Properties predicted by machine learning for possibly hypothetical materials (not simulated directly)

1. amorphous Ge25Sb22Si5Te25Se23: ML-r2SCAN+D3 (remark: a learned potential made the glass) energy of formation (E_form) -0.02 eV atom⁻¹
2. SiO2/HfO2 (amorphous, oxide dipole layer with La/Nb = 50/50): ML-r²SCAN (remark: a learned potential made the glass; this method failed a lab check; the HfO2 is largely crystalline) gate threshold voltage shift -0.374 V